# Estimates from a network trained on simulations for materials that may not exist

| compound | space group | system | method | remark | result |
|---|---|---|---|---|---|
| Nb-Pt-Ir compound Nb6Pt4Ir13 | P-6 | - | ML-r²SCAN | - | energy of formation -0.6 eV per atom |
| Ag2CdSiS2Se2 | C2 | N-on-Se substitution | ML-r2SCAN+rVV10 with HSE06 band edges | further charges may be stable | transition level above valence band (0/-1) 0.4 eV |